A fitted model's guesses for real and hypothetical materials (not first-principles results).

We ran ML-DFT (PBEsol) on the (201) surface of Y3CoGe2 in Pnma and found that its vacuum work function is 3.50 eV. When C11F9ClO4 in P21 is calculated with ML-r2SCAN+rVV10, the electron effective mass m* is 6.8 m₀. When the (100) surface of Ti8V4CrSi3 in I4/m is calculated with ML-DFT (PBEsol), the vacuum work function is 3.94 eV. When Al2CdGaB4 in P1 is calculated with ML-r2SCAN meta-GGA, the G-modulus is 72 GPa. We ran ML-HSE06 + SOC on GaAs0.375P0.625/GaAs on In0.25Al0.75As(001) (remark: this method failed a lab check) and found that its valence band lineup (GaAs0.375P0.625 measured from GaAs) is -0.13 eV. When the (114) surface of NbCoPd6 in P4/mmm is calculated with ML-r2SCAN meta-GGA, the vacuum work function is 4.85 eV. When Ba4Cr3Ge8 in Pmm2 is calculated with ML-r2SCAN meta-GGA, the Drude plasma energy ħΩ_p is 1.93 eV. We ran ML-PBEsol+U on HgCu2O3 in Pmmn (remark: without LO-TO splitting) and found that its highest-frequency Γ mode without LO–TO splitting is 611 cm⁻¹. When the B(P) defect in sodium monophosphide in P212121 is calculated with ML-r2SCAN with HSE06 band edges (remark: further charges may be stable), the ε(0/1-) − Ev is 0.95 eV. We ran ML-r2SCAN meta-GGA on amorphous Ta61Si39 oxynitride with 14% N (remark: a learned potential made the glass) and found that its ε(0) is 12.0. We ran ML-r2SCAN+rVV10 on amorphous Al32P15Sb53 (remark: a learned potential made the glass) and found that its density ρ is 4.95 g/cm^3. We ran ML-r2SCAN meta-GGA on the neutral Vac(O) defect in Sr3MoO6 in R-3 (O-rich growth conditions) and found that its energy of formation is 5.12 eV. We ran ML-r2SCAN meta-GGA on RbPO2NH in R-3 (T/K = 300) and found that its isotope-pure lattice thermal conductivity (LTC) is 1.23 W/(m·K). When the (001) surface of Li2In2BiSb in P4/nmm is calculated with ML-r2SCAN+rVV10, the surface energy σ is 0.40 J/m2. When TiAl(101) on MgTiO3(0001) (ilmenite structure) is calculated with ML-r2SCAN+rVV10 (remark: this method failed a lab check), the work of interfacial separation per unit area is 1.47 J/m2. We ran ML-r2SCAN+rVV10 with HSE06 band edges on I-42m Cu2HgSiTe4(001) on P4/nbm BaAl2Te4(100) and found that its valence band lineup (Cu2HgSiTe4 measured from BaAl2Te4) is 1.43 eV.